Ba3Hf3Bi2As2 [#63]
functional: ML-r2SCAN+rVV10
remark: without LO-TO splitting
highest-frequency Γ mode without LO–TO splitting: 227 cm-1

AlAs0.125P0.75Sb0.125/AlP1−xSbx (x = 0.6875), (001) orientation, at the in-plane lattice constant of GaAs
functional: ML-HSE06 + spin-orbit coupling
remark: this method failed a lab check
valence-band edge of AlAs0.125P0.75Sb0.125 above that of AlP0.3125Sb0.6875: -0.91 eV

Ho3FeC3 [Pnma], (100) surface
functional: ML-r2SCAN meta-GGA
specific surface energy: 1.50 J/m²

Tc2ZnF9 [C2/m]
functional: ML-HSE06 hybrid DFT
high-frequency dielectric constant ε∞: 2.71